Estimates, from a fitted model

ML-estimated ε_0
Ti0.34Sn0.66PbO3: 486
Y6.79Gd0.21O12: 11.7
SnICl: 30.7
RbBr3: 6.3
Ca3Hf3PbO11: 26.7
Li2.3Cs0.7P: 11.8
NaYb(IrO4)2: 18.4
MgAl2F8: 4.88
Ca4GdB3Te10: 13.2
K0.8Na0.2I: 5.6
Nd2MnCoO6: 17.8
Si0.76Ge0.24: 12.3
TbScTe3 [Pnma]: 21.2
LaO(BrO3): 11.0
ZnAlSiO4(OH): 7.5
PrBO3: 14.0